Estimates, from a fitted model

# ML-estimated average volume per atom [Å^3]; ML-estimated microhardness [GPa]; ML-estimated modulus of rigidity [GPa]
Li2CaVTa2O9 = 10.96 8.0 76
NaK3Bi2As = 35.7 1.05 9
LuFeGe2O7 = 12.05 8.9 60
K2Y2MgSi4O12Br2 = 15.85 4.99 35
RbAg(CN)2 = 24.9 1.26 6.3
CsCaCrF6 = 16.44 3.20 24
HfZn3 = 16.30 3.27 54
Rb3Fe2Cl9 = 26.5 1.07 9
Rb2Na6MnSe5O18 = 15.04 1.80 20
RbZnSbSe4 = 30.9 1.23 10
H2TeICl = 23.8 0.75 5.8
ErRe2 = 18.27 8.4 68
RbNa5V2S8 = 24.5 1.30 9
Nb9Sr12S20Br29 = 28.1 1.35 13
K2MgPt(CP)6 = 22.1 3.31 12
Hf4MgAl2O12 = 11.18 13.8 100
GeHg7P4Br6 = 26.6 1.20 12
RbAuW2O8 = 14.87 4.97 31
K2Ba3C3O9F2 = 15.81 2.24 22
Na3LaInSb3 = 29.8 1.86 18
PrP2.9V0.1O9 = 13.63 6.4 32
SrCrZrP3O12 = 13.07 8.2 48
Cu6SnWSe8 = 22.2 2.11 21
NiIr3 = 13.44 2.41 160
SmH5S2O8 = 10.94 2.17 16
Ca3BO = 19.86 5.6 41
KNa2Ge12Bi3O30 = 13.91 5.8 32
Ba4O4F2Se4Cl3 = 23.3 1.66 15
Gd2RuN2O10 = 12.54 3.41 30
CsSiZr2H3O8 = 12.91 6.5 35
AgBe2GdS4 = 18.16 3.23 33
GdTi0.9V0.1O3 = 11.82 10.8 74